ML estimates for real and hypothetical materials.

Ba2TbSbO6 (Fm-3m, #225)
functional: ML-DFT-HSE06
refractive index: 1.95

HfTa(SbO4)3 (R3c, #161)
functional: ML-DFT-r2SCAN
refractive index: 1.96

C2H6N8O5 (P-1, #2)
functional: ML-DFT-r2SCAN
refractive index: 1.68

HfTi2N4 (P2/c, #13)
functional: ML-r2SCAN+rVV10 and HSE06
refractive index: 3.36

MgCd7S8 (F-43m, #216)
functional: ML-r2SCAN, of the electrons alone, at long wavelengths
refractive index: 2.29

GeSeS (C2/m, #12)
functional: ML-DFT-HSE06
refractive index: 2.31

CaZn2As2 (P-3m1, #164)
functional: ML-r2SCAN and r2SCAN+rVV10
refractive index: 3.29

Tl3PbI7 (P-42m)
functional: ML-r2SCAN+U and HSE06
refractive index: 2.42

Cs2NiFeF7 (Imma)
functional: ML-r2SCAN+U and HSE06
refractive index: 1.551

Tl7Bi9S3O14 (P-1, #2)
functional: ML-DFT-HSE06
refractive index: 2.57

Ca7NiTi8O24 (I4mm, #107)
functional: ML-DFT-HSE06
refractive index: 2.21

SrSbCl5 (Pbcm)
functional: ML-DFT-r2SCAN
refractive index: 1.86

Li4P2S7 (P-1, #2)
functional: ML-DFT-r2SCAN
refractive index: 2.00

Pb5Zr4GeO15 (P-1, #2)
functional: ML-DFT-HSE06
refractive index: 2.28

Fe3SrF5 (C2/m)
functional: ML-DFT-HSE06
refractive index: 1.86

KBa2Zn2Ag5O16F2 (P-1, #2)
functional: ML-r2SCAN and HSE06
refractive index: 2.11